These calculated values have been blurred a little, so none is exact

1. α-quartz GeO2, C_{i} migration, q = +4: approximate r²SCAN (remark: r2SCAN's barrier changed by +0.40 eV from the smaller supercell to the larger, so it may not be converged in the cell's size; In r2SCAN a form with the displaced host atom further from the guest, or the host further rearranged, lies up to 0.3 eV below the lowest compact form) 3D migration barrier 1.69 eV
2. HfSiO4 (space group I41/amd), Ru migration by the interstitial mechanism, zircon-type, charge +2: approximate r²SCAN (remark: At the highest saddle the closed shell isn't the lowest electronic state; If the spin changes on the way, to 2 unpaired electrons, the barrier in r2SCAN could be as low as 1.84 eV; If the spin changes on the way, to 2 unpaired electrons, the barrier in HSE06 could be as low as 1.96 eV) E_mig along [0 0 1] 2.1 eV
3. polar orthorhombic HfO2, V_{O}-mediated C_{O} diffusion, q = -2: approximate r²SCAN E_mig along [0 0 1] 2.79 eV
4. W (space group Im-3m), Ni migration by the vacancy mechanism, bcc, on W's site, paired with a vacancy of W: approximate r²SCAN 3D migration barrier 1.9 eV
5. bixbyite Sc2O3, Br_{i} migration, q = -1: approximate HSE06 (remark: In r2SCAN a form with the displaced host atom further from the guest, or the host further rearranged, lies up to 1.2 eV below the lowest compact form) 3D migration barrier 1.45 eV
6. zinc-blende BAs, Ag_{i} migration, q = +1: approximate r²SCAN 3D migration barrier 1.02 eV
7. GaN, B_{i} migration, q = +1: approximate HSE06 2D migration barrier in the (0 0 1) plane 1.07 eV
8. YF3 (space group Pnma), Ta migration by the interstitial mechanism, orthorhombic, charge +5: approximate r²SCAN (remark: The lowest form's or the saddle's largest moves, in the smaller cell and then in HSE06, add up to over 0.8 Å, so HSE06's value is less sure) E_mig along [0 1 0] 1.47 eV
9. ZnSe, Cr_{i} migration, q = +2, unpaired electrons: 4: approximate HSE06 3D migration barrier 0.58 eV
10. 3C-SiC, P_{i} migration, q = +1, unpaired electrons: 2: approximate r²SCAN (remark: If the spin changes on the way, to 0 unpaired electrons, the barrier in HSE06 could be as low as 2.20 eV) 3D migration barrier 2.73 eV
11. bulk 2H-WS2, Fe_{i} migration, q = 0, unpaired electrons: 2: approximate r²SCAN 2D migration barrier in the (0 0 1) plane 0.53 eV
12. Y2O3 (space group Ia-3), Ar migration by the interstitial mechanism, bixbyite, charge 0: approximate r²SCAN 3D migration barrier 1.45 eV